Estimated by a model fitted to DFT

## rutile SnO2 (space group P42/mnm), Sb on Sn's site next to interstitial O
ML-estimated HSE06 hybrid DFT results
remark: shallow levels aren't counted
(2+/+) thermodynamic transition level below the conduction band edge: 2.51 eV